SrSn2Br6·5H2O (space group C2/c) | ML-r2SCAN+rVV10 | CBM effective mass 1.79 m_e
C9H21CuIN3 (space group P-1) | ML-r2SCAN meta-GGA | CBM effective mass 1.55 m_e
Cu2 F13 Na4 V1 (space group C2/c) | ML-r2SCAN+U+rVV10 | CBM effective mass 21.3 m_e
Cd1 In2 Se1 Te3 (space group P1) | ML-r2SCAN+rVV10 | CBM effective mass 0.145 m_e